Surrogate-model predictions

Task: estimate the ML-predicted r2SCAN+rVV10 result for a Sb(0001) (R$\bar{3}$m)/Ca$_{2}$Si(100) (Pnma) stack (remark: this method failed a lab check: work of separation).
Answer: work of separation 0.68 J/m²

Task: estimate the ML-predicted r2SCAN+rVV10 result for a ZrSi$_{2}$(010) (Cmcm)/Co$_{2}$Si(100) (Pnma) stack.
Answer: work of separation 5.74 J/m²